Surrogate-model predictions

Calculations on the lanthanum-scandium pair (La_Hf–Sc_Hf) in monoclinic ordered Hf0.5Zr0.5O2 (Pc, No. 7) (atomically ordered alloy) with surrogate HSE06 yield a binding energy Eb for (La_Hf-Sc_Hf)[2+] formed from La_Hf[1+] + Sc_Hf[1+] (> 0 is attractive) of 1.01 eV. Calculations on the phosphorus-selenium pair (P_Ga–Se_As) in zinc-blende gallium(III) arsenide (F-43m, No. 216) with ML-estimated HSE06 yield a binding energy Eb for (P_Ga-Se_As)[1+] formed from P_Ga[0] + Se_As[1+] (> 0 is attractive) of 0.72 eV. With surrogate HSE06, we obtain for the aluminum-phosphorus pair (Al_Hf–P_Hf) in monoclinic hafnium dioxide (P21/c, No. 14) a binding energy Eb for (Al_Hf-P_Hf)[1+] formed from Al_Hf[0] + P_Hf[1+] (> 0 is attractive) of 0.7 eV. Calculations on the beryllium-carbon pair (Be_Ga–C_Ga) in monoclinic gallia with estimated HSE06 yield a binding energy Eb for (Be_Ga-C_Ga)[1+] formed from Be_Ga[0] + C_Ga[1+] (> 0 is attractive) of 0.66 eV. Calculations on the palladium-tellurium pair (Pd_Si–Te_Si) in diamond cubic elemental silicon (Fd-3m, No. 227) with ML-predicted HSE06 yield a binding energy Eb for (Pd_Si-Te_Si)[1+] formed from Pd_Si[0] + Te_Si[1+] (> 0 is attractive) of 1.34 eV. Calculations on the aluminum-silicon pair (Al_Ge–Si_Ge) in α-quartz germanium oxide with ML-estimated HSE06 yield a binding energy Eb for (Al_Ge-Si_Ge)[1+] formed from Al_Ge[1+] + Si_Ge[0] (> 0 is attractive) of 0.24 eV. With ML-estimated HSE06, we obtain for the fluorine-tellurium pair (F_N–Te_N) in wurtzite gallium(III) nitride a binding energy Eb for (F_N-Te_N)[1+] formed from F_N[0] + Te_N[1+] (> 0 is attractive) of 1 eV. Calculations on the phosphorus-chlorine pair (P_In–Cl_i) in bixbyite indium sesquioxide (Ia-3, No. 206) with estimated HSE06 yield a binding energy Eb for (P_In-Cl_i)[3+] formed from P_In[2+] + Cl_i[1+] (> 0 is attractive) of -0.14 eV.